Rough figures, taken from calculations and perturbed at random.

Density functional theory with approximate r2SCAN puts the segregation energy E<sub>seg</sub> from the In<sub>0.5</sub>Ga<sub>0.5</sub>P interior for interfacial S occupying As or P lattice sites in the In<sub>0.5</sub>Ga<sub>0.5</sub>P/GaAs(001) heterostructure (0.78×10¹⁴ per cm²) at about 0.0 eV.
For reference, the approximate HSE06 segregation energy E<sub>seg</sub> from the GaN interior for interfacial Sc occupying Al or Ga lattice sites in the AlN/GaN(0001) heterostructure (2.85×10¹⁴ per cm²) is about -0.14 eV.
The predicted segregation energy E<sub>seg</sub> from the In<sub>0.5</sub>Ga<sub>0.5</sub>P interior for Mg_Al, Mg_Ga or Mg_In at the In<sub>0.5</sub>Al<sub>0.5</sub>P/In<sub>0.5</sub>Ga<sub>0.5</sub>P(001) interface (1.55×10¹⁴ per cm²), using approximate r2SCAN, is 0.05 eV.
The approximate r2SCAN result for the segregation energy E<sub>seg</sub> from the Si<sub>0.5</sub>Ge<sub>0.5</sub> interior of N incorporated on Ge or Si sites at the boundary between the Si<sub>0.5</sub>Ge<sub>0.5</sub> layer and the underlying Si(111) (1.95×10¹⁴ per cm²) (remark: another sort of site lies lower; the alloy is an ordered stand-in) is about -0.3 eV.
